Neither calculated nor measured, every value below is a machine-learned model's estimate of what the named method would find. Some random noise has been added.

The predicted interface segregation energy for interstitial aluminum where a-Zn₀.₇Zr₀.₃O₁.₃ meets Si(001) (remark: an idealized interface; a learned potential made the glass), using surrogate DFT-r2SCAN, is about -5.0 eV.
At the surrogate DFT-r2SCAN level, the segregation energy per atom (most stable interface position minus a position inside the semiconductor) for interstitial hafnium at the interface of a-HfO₂ on Ge(001) (remark: an idealized interface; a learned potential made the glass) is about -7.3 eV.
The surrogate DFT-r2SCAN functional places the solute segregation energy (energy with the dopant at its preferred interface site less that with it in the semiconductor) for the aluminum-on-Si substitution at the Si(001) face beneath a layer of TiIr (remark: an idealized interface) at -1.1 eV.
Entry for substitutional magnesium sitting between the NbAu₂ film and the Si(001) surface (remark: an idealized interface): surrogate DFT-r2SCAN segregation energy (final minus initial energy as the dopant leaves the semiconductor interior for the best interface site) = about -2.68 eV.
